# Predictions of a model fitted to DFT for real and hypothetical materials

According to ML-DFT-r2SCAN, Pd5GeSb (P63cm) has an interband ε2 at 0.75 eV of 45. According to ML-DFT-r2SCAN, HoPtGe (Pnma) has an interband ε2 at 0.75 eV of 22. At the ML-DFT-r2SCAN level, W2Au3 (P4/nmm) shows an interband ε2 at 0.75 eV of 52. According to ML-DFT-r2SCAN, Ni8SbAs2 (C2/m) has an interband ε2 at 0.75 eV of 48. According to ML-DFT-r2SCAN, BeGa2Co6Ge3 (P4/mmm) has an interband ε2 at 0.75 eV of 19. At the ML-DFT-r2SCAN level, Sr2Pd4GeSb3 (P-4m2) shows an interband ε2 at 0.75 eV of 38. According to ML-DFT-r2SCAN, Rh2MgCu2 (Immm) has an interband ε2 at 0.75 eV of 49. At the ML-DFT-r2SCAN level, TaNb3N4 (P-6m2) shows an interband ε2 at 0.75 eV of 9. According to ML-DFT-r2SCAN, RuIrCu (P4/nmm) has an interband ε2 at 0.75 eV of 96. At the ML-DFT-r2SCAN level, MgB (Fmmm) shows an interband ε2 at 0.75 eV of 38. At the ML-DFT-r2SCAN level, Zn2SbS (P-6m2) shows an interband ε2 at 0.75 eV of 2.6. According to ML-DFT-r2SCAN, Hf2Co2BiPd (P4/nmm) has an interband ε2 at 0.75 eV of 24. At the ML-DFT-r2SCAN level, Ca5Zn4Ga (P4/mmm) shows an interband ε2 at 0.75 eV of 17. At the ML-DFT-r2SCAN level, Sc6FeZn5 (Immm) shows an interband ε2 at 0.75 eV of 19. According to ML-DFT-r2SCAN, W2Pt5Cu2 (I4/mmm) has an interband ε2 at 0.75 eV of 55. According to ML-DFT-r2SCAN, LaAuAgSn2 (Imm2) has an interband ε2 at 0.75 eV of 36. At the ML-DFT-r2SCAN level, Hf2MnAu (P4/mmm) shows an interband ε2 at 0.75 eV of 44. At the ML-r2SCAN+rVV10 level, Ba2Sc2Si (C2/c) shows an interband ε2 at 0.75 eV of 28. According to ML-DFT-r2SCAN, ScPtZn2Al (Imm2) has an interband ε2 at 0.75 eV of 40. At the ML-DFT-r2SCAN level, V2RhIr5 (P4/mmm) shows an interband ε2 at 0.75 eV of 52. At the ML-DFT-r2SCAN level, Hf12Pt2C3N7 (P-3m1) shows an interband ε2 at 0.75 eV of 59. According to ML-DFT-r2SCAN, Hf4TiZn3 (P4/mmm) has an interband ε2 at 0.75 eV of 37. According to ML-DFT-r2SCAN, Ba2Ca5La5MnAl3Sn (P-6m2) has an interband ε2 at 0.75 eV of 36. At the ML-DFT-r2SCAN level, KCa8Sn3Pd7 (R-3) shows an interband ε2 at 0.75 eV of 37. According to ML-DFT-r2SCAN, Sr4LaAl12P9 (P4/mmm) has an interband ε2 at 0.75 eV of 17. At the ML-DFT-r2SCAN level, Zr2Mo2Rh (Imma) shows an interband ε2 at 0.75 eV of 58. At the ML-DFT-r2SCAN level, Y2Hf3Ga6Cu6Sb9Ir6 (P3m1) shows an interband ε2 at 0.75 eV of 17. According to ML-DFT-r2SCAN, PdMn2Au8 (Cmmm) has an interband ε2 at 0.75 eV of 43. At the ML-DFT-r2SCAN level, La2In2Ge2C (C2/m) shows an interband ε2 at 0.75 eV of 22. At the ML-DFT-r2SCAN level, LaSrPdSn2 (P4/nmm) shows an interband ε2 at 0.75 eV of 25. At the ML-DFT-r2SCAN level, Ti6Ni5 (Immm) shows an interband ε2 at 0.75 eV of 62. According to ML-r2SCAN+rVV10, Nd4ZrTiSb2P4 (I422) has an interband ε2 at 0.75 eV of 21.